ML-r2SCAN with HSE06 band edges gives the Mn5Si3/AlGaN2(000-1) interface (remark: this method failed a lab check) an electron injection barrier of 1.6 eV.
ML-r2SCAN with HSE06 band edges gives the Ni3B/AlP(001) interface (remark: this method failed a lab check) an electron injection barrier of 0.8 eV.
ML-r2SCAN with HSE06 band edges predicts that the Zr2Ag/CdS(0001) interface (remark: this method failed a lab check) has an electron injection barrier of -0.2 eV.
ML-r2SCAN with HSE06 band edges predicts that the YGa2/AlGaN2(10-10) interface (remark: this method failed a lab check) has an electron injection barrier of 1.7 eV.
ML-r2SCAN with HSE06 band edges predicts that MgRh on ZnO(10-10) (remark: this method failed a lab check) has an electron injection barrier of 0.0 eV.
ML-r2SCAN with HSE06 band edges gives the ScIr2/4H-SiC(0001) interface (remark: this method failed a lab check) an electron injection barrier of 1.4 eV.
ML-r2SCAN with HSE06 band edges predicts that the PdGe/6H-SiC(000-1) interface (remark: this method failed a lab check) has an electron injection barrier of 1.2 eV.
ML-r2SCAN with HSE06 band edges predicts that the AuIn2/α-Ga2O3(0001) interface (remark: this method failed a lab check) has an electron injection barrier of 1.3 eV.
ML-r2SCAN with HSE06 band edges predicts that the HfNi2Ga/ZnTe(110) interface (remark: this method failed a lab check) has an electron injection barrier of 1.0 eV.
ML-r2SCAN with HSE06 band edges predicts that the CuTe/β-Ga2O3(001) interface (remark: this method failed a lab check) has an electron injection barrier of 1.0 eV.
ML-r2SCAN with HSE06 band edges predicts that TiCu2Al on CdTe(001) (remark: this method failed a lab check) has an electron injection barrier of 0.3 eV.
ML-r2SCAN with HSE06 band edges predicts that the Pd2As/6H-SiC(000-1) interface (remark: this method failed a lab check) has an electron injection barrier of 0.9 eV.